Approximate values: calculated results with some random noise added.

Approximate DFT (r2SCAN) migration barrier for 3D diffusion for migration of the hafnium interstitial in diamond-cubic silicon (+1 charge state, unpaired electrons: 3) (remark: If the spin changes on the way, to 1 unpaired electrons, the barrier in r2SCAN could be as low as 2.18 eV; If the spin changes on the way, to 1 unpaired electrons, the barrier in HSE06 could be as low as 2.21 eV): about 1.9 eV.
The approximate hybrid DFT (HSE06) result for the migration barrier for 3D diffusion of migration of the carbon interstitial in garnet YAG (-2 charge state) is 0.96 eV.
The value we adopt for the approximate DFT (r2SCAN) migration barrier for 3D diffusion of vacancy-mediated yttrium diffusion on the indium sublattice in bixbyite indium oxide (-3 charge state) is 2.13 eV.
The migration energy barrier along the [0 1 0] direction obtained with approximate DFT (r2SCAN) for vacancy-mediated magnesium diffusion on the nickel sublattice in orthorhombic nickel monosilicide (remark: 2 of the search's elastic bands or relaxations gave no result, which could hide a lower path) is about 2.7 eV.
The value we adopt for the approximate hybrid DFT (HSE06) migration energy barrier along the [1 1 0] direction of Zr migration by the vacancy mechanism in GeO2 (P42/mnm, rutile, on Ge's site, paired with a vacancy of Ge, charge -4) is about 3.2 eV.
Modelling migration of the germanium interstitial in garnet YAG (+4 charge state) (remark: r2SCAN's barrier changed by -0.59 eV from the smaller supercell to the larger, so it may not be converged in the cell's size; In r2SCAN a form with the displaced host atom further from the guest, or the host further rearranged, lies up to 0.6 eV below the lowest compact form) with approximate hybrid DFT (HSE06), one finds that the migration barrier for 3D diffusion is 1.33 eV.
The migration barrier for 3D diffusion for S migration by the vacancy mechanism in GaAs (F-43m, zinc-blende, on As's site, paired with a vacancy of As, charge -2), according to approximate hybrid DFT (HSE06), is about 3.00 eV.
The short answer is that the approximate DFT (r2SCAN) migration barrier for 3D diffusion for migration of the helium interstitial in fcc aluminum is 0.75 eV.
Question: For migration of the cobalt interstitial in tetragonal strontium titanate (+2 charge state, unpaired electrons: 1) (remark: The search reached its limit of time before it had tried every likely hop, so a lower path is likelier than usual; If the spin changes on the way, to 3 unpaired electrons, the barrier in r2SCAN could be as low as 1.56 eV; If the spin changes on the way, to 3 unpaired electrons, the barrier in HSE06 could be as low as 1.48 eV), what is the migration barrier for 3D diffusion in approximate hybrid DFT (HSE06)? Answer: about 1.91 eV.
